# Neural-network predictions

formula	space group	functional	remark	result
bilayer Bi2S3	-	ML-r2SCAN+rVV10	this method failed a lab check	work of separation W_sep 0.271 J/m²
Sr3Sc9Pd2SeS19	I-4m2	ML-r2SCAN+rVV10	-	shear modulus G 27.4 GPa
MgV3O7	Pmn21	ML-r2SCAN+U	-	predicted band gap 1.89 eV
Cs2MnSnBr6	Fm-3m	ML-r2SCAN+U	-	enthalpy of formation -1.49 eV per atom
AuPO4	Cc	ML-r2SCAN+rVV10	-	CBM effective mass 3.3 m0
MnGeON	Pca21	ML-DFT-HSE06	-	predicted band gap 1.02 eV
KLiNbVMo2O12	C2/m	ML-r2SCAN+rVV10	-	bulk modulus 50.2 GPa
Sr2Pt	P-31c	ML-DFT-r2SCAN	-	shear modulus G 12.6 GPa